| Formula | Symmetry | Functional | Remark | Result |
|---|---|---|---|---|
| ScIn3S6 | #11 | ML-HSEsol | - | E_form -1.03 eV atom⁻¹ |
| RbNaFeSi4O10 | P-1 | ML-HSE06 | - | predicted bandgap 3.54 eV |
| Ni (001)/Y2Si2O7 (111) interface | - | ML-r2SCAN+rVV10 | this method failed a lab check | work of interfacial separation per unit area 1.26 J m⁻² |
| LiGa2(101) surface | #123 | ML-r²SCAN | - | workfunction 3.66 eV |
| CuMg2TiO6 | #1 | ML-r²SCAN | - | bulk modulus K 161 GPa |
| AlSb3O6 | P21 | ML-r2SCAN+rVV10 | - | E_form -1.88 eV atom⁻¹ |
| NiAl6GeO12(010) surface | #2 | ML-r²SCAN | - | VBM depth below vacuum 5.99 eV |
| C16H30As2O4 | #143 | ML-r2SCAN+rVV10 | - | mh* 8.7 m₀ |
| FeZr4N3(0001) surface | #194 | ML-RPBE | - | E_ads of OH (RPBE) -2.20 eV |
| ZnTiNb2O8 | C2/m | ML-HSE06 | - | static dielectric constant 59.9 |
| Cs3AcAs2O6 | P-3m1 | ML-r²SCAN | - | mh* 1.84 m₀ |
| KScSe4 | #125 | ML-HSE06 | - | predicted bandgap 1.10 eV |